According to ML-r2SCAN+rVV10 with HSE06 band edges, monolayer TiS3/Pb(111) (remark: this method failed a lab check) has an n-type Schottky barrier of 0.19 eV. At the ML-r2SCAN+rVV10 with HSE06 band edges level, monolayer InSe on Pt(100) (remark: this method failed a lab check) shows an n-type Schottky barrier of 0.64 eV. At the ML-r2SCAN+rVV10 with HSE06 band edges level, monolayer SnS2/As(0001) (remark: this method failed a lab check) shows an n-type Schottky barrier of 0.20 eV. According to ML-r2SCAN+rVV10 with HSE06 band edges, monolayer phosphorene/Pd(100) (remark: this method failed a lab check) has an n-type Schottky barrier of 0.48 eV. At the ML-r2SCAN+rVV10 with HSE06 band edges level, monolayer antimonene/Pt(111) (remark: this method failed a lab check) shows an n-type Schottky barrier of 0.98 eV. At the ML-r2SCAN+rVV10 with HSE06 band edges level, monolayer antimonene/Ag(100) (remark: this method failed a lab check) shows an n-type Schottky barrier of 0.64 eV. According to ML-r2SCAN+rVV10 with HSE06 band edges, monolayer Bi2Se3/TiS2 (remark: this method failed a lab check) has an n-type Schottky barrier of 0.35 eV. At the ML-r2SCAN+rVV10 with HSE06 band edges level, monolayer HfSe2/Ru(10-11) (remark: this method failed a lab check) shows an n-type Schottky barrier of 0.29 eV. At the ML-r2SCAN+rVV10 with HSE06 band edges level, monolayer TiS3/Re(10-10) (remark: this method failed a lab check) shows an n-type Schottky barrier of 0.07 eV. According to ML-r2SCAN+rVV10 with HSE06 band edges, monolayer GaSe/Co(0001) (remark: this method failed a lab check) has an n-type Schottky barrier of 0.74 eV. At the ML-r2SCAN+rVV10 with HSE06 band edges level, monolayer TiS3 on Al(110) (remark: this method failed a lab check) shows an n-type Schottky barrier of 0.12 eV. According to ML-r2SCAN+rVV10 with HSE06 band edges, monolayer PtSe2 on Cd(0001) (remark: this method failed a lab check) has an n-type Schottky barrier of 0.55 eV.